Approximate values from a learned model for possibly hypothetical materials (not first-principles results):

[ML-r2SCAN] SrTi2N3 (Immm): Drude plasma frequency calculated with r2SCAN = 2.75 eV
[ML-r²SCAN+rVV10] Sc8P4Se3 (Immm): plasma frequency = 3.18 eV
[ML-r2SCAN] MoRh4Ir (Cmmm): plasma frequency = 5.95 eV
[ML-r2SCAN] V2MoCo9 (R3m): plasma frequency = 2.76 eV
[ML-r2SCAN] Hf16GaAgPd6 (P4/mmm): plasma frequency = 3.28 eV
[ML-r2SCAN] PuZrAl5V5Sn4 (P-4m2): plasma frequency = 1.62 eV
[ML-r2SCAN] Ac2TaZnCuSn6 (P3m1): plasma frequency = 2.79 eV
[ML-r2SCAN] HfNiSi (P2_1/m): plasma frequency = 1.74 eV